Machine-learning estimates, not calculations

crystal; method; remark; work of separation [J/m²]
K(110) on fluorite-structured CaF2(111); ML-r²SCAN+rVV10; this method failed a lab check: a work of adhesion's change between two substrates; 0.32
antiperovskite K3OI(110) on a cubic Cs2SnCl6(110) substrate; ML-r²SCAN+rVV10; -; 0.28
α-V3S(110) on a cubic Li2Te(111) substrate; ML-r²SCAN+rVV10; this method failed a lab check: work of separation; 0.8
P42/mnm MgF2(100) on P21/c La2Si2O7(001); ML-r²SCAN+rVV10; -; 0.9
monoclinic TaSe3(10-2) on a cubic Nb3Ge(110) substrate; ML-r²SCAN+rVV10; -; 2.37
orthorhombic Nb3B4(101) on a tetragonal Mo3B2(100) substrate; ML-r²SCAN+rVV10; -; 4.84
orthorhombic Pt3Ge2(001) on an α-Al(111) substrate; ML-r²SCAN+rVV10; -; 2.23
Cr(110) on X1 oxyorthosilicate-structured La2SiO5(−101); ML-r²SCAN+rVV10; this method failed a lab check: a work of adhesion's change between two substrates; 1.46
trigonal HfTe2(0001) on a hexagonal NiSb(10-11) substrate; ML-r²SCAN+rVV10; -; 0.91
CsCl-type NdZn(110) on a C-type Lu2O3(110) substrate; ML-r²SCAN+rVV10; this method failed a lab check: work of separation; 1.64
TaN(10-11) (P-62m) on a cubic Si(100) substrate; ML-r²SCAN+rVV10; this method failed a lab check: work of separation; 2.53
fcc Rh(100) on a monoclinic ZnWO4(010) substrate; ML-r²SCAN+rVV10; this method failed a lab check: work of separation; 1.19
Pt(001) on ZrO2(100) (polar orthorhombic hafnia type); ML-r²SCAN+rVV10; this method failed a lab check: a work of adhesion's change between two substrates; 1.47
Fm-3m PaN(100) on Cmc21 Bi2SiO5(100); ML-r²SCAN+rVV10; this method failed a lab check: work of separation; 3.82
hexagonal Pd2Si(0001) on an orthorhombic CaAg(001) substrate; ML-r²SCAN+rVV10; -; 2.28
P63/mmc Hf2S(10-12) on I4/mmm MoSi2(001); ML-r²SCAN+rVV10; -; 3.68
tetragonal CoPt(101) on a cubic TaN(100) substrate; ML-r²SCAN+rVV10; -; 3.54
cubic VH2(111) on a trigonal CaCd2P2(0001) substrate; ML-r²SCAN+rVV10; this method failed a lab check: work of separation; 0.72
cubic TbHg(111) on an antiperovskite Na3OCl(100) substrate; ML-r²SCAN+rVV10; this method failed a lab check: work of separation; 1.76
tetragonal Y2BiO2(103) on a chalcopyrite AgAlTe2(101) substrate; ML-r²SCAN+rVV10; this method failed a lab check: work of separation; 0.6
rutile RuO2(110) on a cubic NbN(100) substrate; ML-r²SCAN+rVV10; -; 2.52
cubic Ag2O(110) on a cubic Cu3TaS4(110) substrate; ML-r²SCAN+rVV10; -; 1.29
Pb(111) on NbC(110) (rock salt structure); ML-r²SCAN+rVV10; this method has passed no lab check, and failed one on pairs that react; 1.96
R-3m BaNiF6(10-10) on P21 HfZrO4(001) [ferroelectric hafnia (100)]; ML-r²SCAN+rVV10; -; 1.24